Estimated by a model fitted to DFT

When N on S's site next to a vacancy of Mo in 2H-MoS2 (P63/mmc) is calculated with estimated HSE06 (remark: shallow levels aren't counted), the (2-/3-) defect level above the top of the valence band is 1.27 eV.

We ran ML-HSE06 on a vacancy–Mn defect pair (V_{O}–Mn_{i}) in baddeleyite (zirconium oxide) (remark: shallow levels aren't counted) and found that its (1+/0) defect level above the top of the valence band is 4.04 eV.

We ran ML-predicted HSE06 on a Cl–C defect pair (Cl_{Si}–C_{i}) in 4H-silicon carbide (P63mc) (remark: shallow levels aren't counted) and found that its (1+/0) defect level above the top of the valence band is 1.89 eV.

We ran ML-estimated HSE06 on a B–H defect pair (B_{Ga}–H_{i}) in zinc-blende gallium(III) phosphide and found that its complex binding energy (neutral defects, isolated defects minus complex) is 0.81 eV.

We ran ML-estimated HSE06 on Nb on La's site next to Sc on La's site in hexagonal La2O3 (P-3m1) (remark: shallow levels aren't counted) and found that its (1+/0) defect level above the top of the valence band is 3.89 eV.

When a Ni–Ni defect pair (Ni_{i}–Ni_{i}) in wurtzite zinc(II) oxide (P63mc) is calculated with estimated HSE06 (remark: shallow levels aren't counted), the (1+/0) defect level above the top of the valence band is 2.27 eV.

We ran ML-HSE06 on a Lu–Mg defect pair (Lu_{Ti}–Mg_{Ti}) in antiferrodistortive strontium titanium oxide and found that its complex binding energy ((Lu_{Ti}-Mg_{Ti})[1-] formed from Lu_{Ti}[1-] + Mg_{Ti}[0], isolated defects minus complex) is 0.14 eV.

When a Hf–Re defect pair (Hf_{Si}–Re_{Si}) in α-quartz silicon dioxide is calculated with surrogate HSE06 (remark: shallow levels aren't counted), the (2+/1+) defect level above the top of the valence band is 1.74 eV.

We ran ML-estimated HSE06 on a Ga–W defect pair (Ga_{Al}–W_{Al}) in alpha-aluminium oxide and found that its complex binding energy ((Ga_{Al}-W_{Al})[3+] formed from Ga_{Al}[0] + W_{Al}[3+], isolated defects minus complex) is -0.04 eV.

When a Ba–Mn defect pair (Ba_{Ti}–Mn_{i}) in rutile titania is calculated with estimated HSE06 (remark: shallow levels aren't counted), the (2+/1+) defect level above the top of the valence band is 1.3 eV.

When diffusion of the Zr_{Si}-V_{Si} complex in cobalt disilicide (Fm-3m) (fluorite-type) is calculated with surrogate r2SCAN, the migration barrier is 2.11 eV.

When a complex of Re at the Ga position and an interstitial vanadium atom in zinc-blende gallium(III) arsenide is calculated with surrogate HSE06, the complex binding energy (neutral defects, isolated defects minus complex) is 0.93 eV.

When W migration by the interstitial mechanism in In2O3 (Ia-3) (bixbyite, charge +6) is calculated with ML-r2SCAN, the migration barrier is 1.78 eV.

When As on N's site next to Si on B's site in h-BN (P63/mmc) is calculated with ML-predicted HSE06, the complex binding energy ((As_{N}-Si_{B})[2+] formed from As_{N}[1+] + Si_{B}[1+], isolated defects minus complex) is -0.81 eV.

We ran estimated HSE06 on a B–Ba defect pair (B_{Mg}–Ba_{Mg}) in magnesia (Fm-3m) and found that its complex binding energy ((B_{Mg}-Ba_{Mg})[2-] formed from B_{Mg}[2-] + Ba_{Mg}[0], isolated defects minus complex) is 0.96 eV.

When Cl_{i} diffusion in yttrium(III) oxide (Ia-3) (bixbyite, singly positive) is calculated with ML-r2SCAN, the migration barrier is 1.64 eV.

We ran ML-HSE06 on C on Si's site next to interstitial Li in zinc-blende SiGe (F-43m) (an ordered alloy) and found that its complex binding energy (EF = Ev + Eg/2, isolated defects minus complex) is -0.06 eV.

When an As–I defect pair (As_{Si}–I_{N}) in disilicon dinitride oxide (Cmc21) is calculated with ML-predicted HSE06, the complex binding energy ((As_{Si}-I_{N})[2-] formed from As_{Si}[1-] + I_{N}[1-], isolated defects minus complex) is 1.67 eV.

We ran ML-estimated HSE06 on F on O's site next to Sn on Sc's site in cubic Sc2O3 (Ia-3) and found that its complex binding energy (EF = Ev + Eg/2, isolated defects minus complex) is -0.36 eV.

When an Al–Ti defect pair (Al_{Zn}–Ti_{Zn}) in zinc-blende ZnSe is calculated with ML-predicted HSE06, the complex binding energy ((Al_{Zn}-Ti_{Zn})[1+] formed from Al_{Zn}[1+] + Ti_{Zn}[0], isolated defects minus complex) is 0.13 eV.

When a C–P defect pair (C_{Ge}–P_{O}) in α-quartz germanium oxide (P3121) is calculated with ML-estimated HSE06, the complex binding energy ((C_{Ge}-P_{O})[3+] formed from C_{Ge}[0] + P_{O}[3+], isolated defects minus complex) is 2.98 eV.

We ran surrogate HSE06 on a Cu–Sn defect pair (Cu_{Ga}–Sn_{Ga}) in wurtzite gallium(III) nitride and found that its complex binding energy ((Cu_{Ga}-Sn_{Ga})[0] formed from Cu_{Ga}[1-] + Sn_{Ga}[1+], isolated defects minus complex) is 0.53 eV.

When a Ge–Na defect pair (Ge_{i}–Na_{i}) in diamond-cubic germanium is calculated with ML-predicted HSE06, the complex binding energy ((Ge_{i}-Na_{i})[3+] formed from Ge_{i}[2+] + Na_{i}[1+], isolated defects minus complex) is -0.22 eV.

We ran surrogate HSE06 on a Cu–Y defect pair (Cu_{W}–Y_{W}) in tungstenite (tungsten disulphide) (P63/mmc) (remark: shallow levels aren't counted) and found that its (0/1-) defect level above the top of the valence band is 0.3 eV.

We ran estimated HSE06 on Zr_{i} diffusion in gallium antimonide (F-43m) (zinc-blende, doubly positive) and found that its migration barrier is 1.62 eV.

When a F–N defect pair (F_{O}–N_{i}) in ordered Hf0.5Zr0.5O2 (Pc) (ordered mixed crystal) is calculated with ML-estimated HSE06 (remark: shallow levels aren't counted), the (4+/3+) defect level above the top of the valence band is 1.1 eV.

When a Na–Sn defect pair (Na_{C}–Sn_{C}) in carbon (Fd-3m) is calculated with estimated HSE06, the complex binding energy ((Na_{C}-Sn_{C})[1-] formed from Na_{C}[1-] + Sn_{C}[0], isolated defects minus complex) is 5.28 eV.

When a Fe–H defect pair (Fe_{Al}–H_{i}) in 2H-aluminum nitride is calculated with surrogate HSE06 (remark: shallow levels aren't counted), the (0/1-) defect level above the top of the valence band is 4.17 eV.

We ran ML-predicted HSE06 on a Be–Mn defect pair (Be_{W}–Mn_{i}) in 2H-tungsten diselenide (remark: shallow levels aren't counted) and found that its (1+/0) defect level above the top of the valence band is 0.18 eV.

We ran ML-HSE06 on a Mg–Si defect pair (Mg_{Zn}–Si_{Zn}) in sphalerite (zinc(II) sulfide) and found that its complex binding energy (EF = Ev + Eg/2, isolated defects minus complex) is 0.11 eV.

When Cd on Sn's site next to Lu on Sn's site in rutile SnO2 (P42/mnm) is calculated with estimated HSE06, the complex binding energy ((Cd_{Sn}-Lu_{Sn})[0] formed from Cd_{Sn}[0] + Lu_{Sn}[0], isolated defects minus complex) is 1.01 eV.

We ran ML-HSE06 on B on Zn's site next to Ca on In's site in InGaZnO4 (P2/m) (an ordered alloy) (remark: shallow levels aren't counted) and found that its (1+/0) defect level above the top of the valence band is 0.34 eV.